# Estimates from a network trained on simulations for real and hypothetical materials (not first-principles results)

Compound, Space group, Case, Theory, Remark, Result
amorphous Ti63Ni28Al9 oxide, -, -, ML-r2SCAN+rVV10, a learned potential made the glass, gravimetric density 4.20 g/cm³
Sc₃Pd₂Zn₇(101̄1) slab, R3̄m, -, "ML-BEEF-vdW, on RPBE's structures", -, O adsorption energy (BEEF-vdW) -2.04 eV
YSeI, P31c, -, ML-r2SCAN+rVV10, -, hole effective mass 0.76 m0
NiSn2Te3, P4/mmm, -, ML-r2SCAN+rVV10, -, E_form -0.13 eV atom⁻¹
NiSO₄, Cm, -, ML-r2SCAN+rVV10, -, E_form -1.33 eV atom⁻¹
amorphous La55As37Y8 oxynitride with 27% N, -, -, ML-r2SCAN meta-GGA, a learned potential made the glass, predicted band gap (tail states included) 2.89 eV
WAsPSe₂, P3m1, yttrium interstitial, "an ML model of the study of a defect (r2SCAN+rVV10, against HSE06's band edges)", further charges may be stable, E_f(defect) at E_F = (E_V + E_C)/2 for the most favorable chemical potentials 4.31 eV
Ba₂Au₄SnSb₃(001) slab, P4̄m2, -, ML-r2SCAN meta-GGA, -, γ_surf 0.63 J m-2
CaLaAgSeS₂, Pnma, -, ML-r2SCAN and r2SCAN+rVV10, -, static dielectric constant 16.5
La₁₂InAl₆, Im3̄, -, ML-r2SCAN meta-GGA, -, E_form -0.31 eV atom⁻¹
"non-crystalline indium sodium germanium oxide (Na/(In+Na+Ge) = 0.1, Ge/(In+Na+Ge) = 0.07)", -, -, ML-r2SCAN+rVV10, a learned potential made the glass, gravimetric density 6.42 g/cm³
monolayer Bi₂Se₃ contacted by NiSi₂(111), -, -, ML-r2SCAN+rVV10, -, unrelaxed interfacial cleavage energy 0.48 J m-2